## cubic BaRa2SrLi4H12 in No. 225
ML-r2SCAN results
CBM effective mass: 0.49 m_e

## orthorhombic rubidium lithium tantalum oxide RbLiTa2O6 in No. 38
ML-r2SCAN results
high-frequency dielectric constant ε_∞ (r2SCAN): 4.41

## trigonal K2SnF6 (potassium hexafluorostannate) in No. 164
ML-r2SCAN results
optical dielectric constant: 2.06

## β-In0.25Ga1.75O3/β-In0.5Ga1.5O3 on β-Ga2O3(010)
an ML model of a dielectric-dependent hybrid + spin-orbit coupling results
remark: this method failed a lab check
band offset CBM(β-In0.5Ga1.5O3) − CBM(β-In0.25Ga1.75O3): -0.27 eV

## hexagonal LuHf3B4Ge3Si in No. 187
ML-r2SCAN results
bulk resistivity at room temperature: 19.6 micro-ohm cm

## cubic strontium calcium phosphide SrCa5P4 in No. 216
ML-r²SCAN+rVV10 results
static dielectric constant κ: 10.0

## orthorhombic Y4C5(110) deposited on β-TeO3(12-32)
ML-r²SCAN+rVV10 results
remark: this method failed a lab check
W_sep: 5.56 J/m²

## trigonal GeO2 (germanium dioxide) in No. 154, Al dopant on a Ge site, under the most favorable growth conditions for the defect
ML-r²SCAN with HSE06 band edges results
remark: further charges may be stable
E_form (E_F at midgap): 1.36 eV

## Pd2Pt5Hg2Bi4Se2 in R-3m
ML-r2SCAN results
compression modulus: 94 GPa

## tetragonal intermetallic RhPtIn4 (101) in No. 123
ML-r2SCAN results
surface formation energy: 0.96 J/m²

## orthorhombic yttrium zirconium manganese boride Y2Zr3Mn5B15 in No. 25
ML-r2SCAN results
modulus of elasticity in shear: 182 GPa

## Re(0001) on KCl(110) (rock salt structure)
ML-r²SCAN+rVV10 results
remark: this method failed a lab check
W_sep: 0.52 J/m²

## NaAuHfO3 in P21/m
ML-r²SCANh results
optical dielectric constant: 4.22

## Nb4CAs3 in P63/mmc, (10-10) surface
ML-r2SCAN results
work function: 4.47 eV

## orthorhombic barium nickel oxide BaNiO2 in No. 63, Cl dopant on an O site
ML-HSE06 results
remark: further charges may be stable
ε(0/−) − E_v: 2.09 eV

## Ba4Sb6O19 in I23, V on Sb's site, in the growth that favours it most
ML-r²SCAN with HSE06 band edges results
remark: further charges may be stable
E_form (E_F at midgap): 1.86 eV